Machine-learning estimates, not calculations

* β-Ga2O3, Ge occupying one Ga site paired with substitutional P on the Ga site at nearest-neighbour distance: estimated HSE06 (remark: shallow levels aren't counted) transition level below conduction band (+3/+1) 0.89 eV
* wurtzite ZnO in P6_3mc, #186, complex of vanadium in an interstitial position and Si replacing Zn: surrogate HSE06 (remark: shallow levels aren't counted) charge-state transition level (5+/4+) referenced to the VBM 0.56 eV
* corundum (Al2O3), interstitial N next to interstitial Ni: estimated HSE06 fixed-charge binding energy (q = +3) -0.16 eV
* monoclinic ZrO2, one Na atom in an interstitial position directly beside an extra Na atom between lattice sites: ML-predicted HSE06 binding energy (positive if they attract) (Na_i(+1) + Na_i(+1) → Na_i–Na_i(+2)) -0.04 eV
* wurtzite GaN, complex of cadmium substituting for gallium and substitutional sodium on the gallium sublattice: ML-predicted HSE06 (remark: shallow levels aren't counted) thermodynamic charge transition level (+1/0) from the valence band 0.1 eV
* polar orthorhombic HfO2, Ta on the Hf site paired with Ti replacing a Hf atom: ML-HSE06 (remark: shallow levels aren't counted) charge transition level (-6/-7) below the conduction band minimum 0.03 eV
* 4H-SiC, P on Si's site next to Sn on C's site: ML-predicted HSE06 pair binding energy for a Fermi level at the valence band's top -0.2 eV
* rutile GeO2, Ta occupying one Ge site adjacent to Ga occupying one Ge site: surrogate HSE06 binding energy associated with Ga_Ge(-1) + Ta_Ge(+1) → Ga_Ge–Ta_Ge(0) 0.5 eV
* LaAlO3 in R-3c, Mn in interstitial configuration in charge state 0, rhombohedral: ML-predicted r2SCAN long-range migration barrier 1.24 eV
* zinc-blende GaSb, 1NN complex of Ga occupying one Sb site with Mo substituting for Ga: surrogate HSE06 (remark: shallow levels aren't counted) transition level above valence band (0/-1) 0.13 eV
* MgO in Fm-3m, 1NN complex of Cu occupying one Mg site with one La atom in place of a host Mg atom: estimated HSE06 energy gain upon Cu_Mg(-1) + La_Mg(+1) → Cu_Mg–La_Mg(0) 0.67 eV
* Hf0.5Zr0.5O2 in hafnia's polar orthorhombic form, with Hf and Zr in alternate (001) planes, Ga_Hf substitutional defect paired with Ca occupying one Zr site at nearest-neighbour distance: ML-predicted HSE06 complex binding energy for total charge 0 0.98 eV
* zinc-blende BAs, Te on As's site next to a vacancy of As: ML-HSE06 binding energy with pair and constituents neutral 1.7 eV
* wurtzite AlN, sulfur in place of one nitrogen atom beside lanthanum replacing an aluminum atom: ML-predicted HSE06 (remark: shallow levels aren't counted) location of ε(+1/0) above the valence band edge 5.11 eV
* silicon, Ag on the Si sublattice and As at a site normally held by Si side by side: ML-estimated HSE06 (remark: shallow levels aren't counted) E(+1/0) − E_VBM 0.32 eV
* bixbyite Sc2O3, K at an interstitial site with one I atom in place of a host O atom as its nearest neighbour: ML-HSE06 (remark: shallow levels aren't counted) transition level above valence band (+2/0) 4.76 eV